Ag1 Nd1 Te2 [P-421m], (001) surface plane, from the bulk band edges by ML-HSE06 (remark: 4f levels left out) → ionization potential 5.20 eV
HgAu2F8 [P21/c], (102) surface, from the bulk band edges by ML-HSE06 → ionization potential 10.22 eV
BaSe [P63/mmc], (11-24) surface, from the bulk band edges by ML-r2SCAN → ionization potential 4.31 eV
Sr3Ca2Mg6Pb3O17 [P-3], (2-1-15) surface, from the bulk band edges by ML-HSE06 → ionization potential 6.27 eV
Ba3SnO5 [I4/mcm], (112) surface, from the bulk band edges by ML-r2SCAN+U → ionization potential 2.53 eV
Ga1 Ge1 S3 [C2/m], (001) surface plane, from the bulk band edges by ML-HSE06 → ionization potential 6.30 eV
HoIn3H4Se3S [P21], (001) surface, from the bulk band edges by ML-r2SCAN (remark: 4f levels left out) → ionization potential 6.21 eV
Bi1 Cs1 Ta2 Te7 [P23], (110) surface plane, from the bulk band edges by ML-HSE06 → ionization potential 4.99 eV